Within ML-r2SCAN+U+rVV10, Mn5V2As4O18 in Fdd2 is found to have a mean electron effective mass of 4.1 electron masses.
Within ML-r2SCAN+rVV10, H2Lu2S5Sb2Se3 in P3 is found to have a mean electron effective mass of 0.46 electron masses.
Within ML-r2SCAN, La3S7YZn in P6_3 is found to have a mean electron effective mass of 1.40 electron masses.
Within ML-r2SCAN, CuPdRbSe5 in P2_1/m is found to have a mean electron effective mass of 0.92 electron masses.
Within ML-r2SCAN, KO12P3Sn2 in Pnnm is found to have a mean electron effective mass of 0.53 electron masses.
Ag2InO4Sc in P2 was studied in ML-r2SCAN, where its mean electron effective mass equals 0.47 electron masses.
Cs4K2BiOs3Cl24 in P21/c was studied in ML-r2SCAN+rVV10, where its mean electron effective mass equals 17.1 electron masses.
FGe9H17O4 in P2_1 was studied in ML-r2SCAN+rVV10, where its mean electron effective mass equals 1.72 electron masses.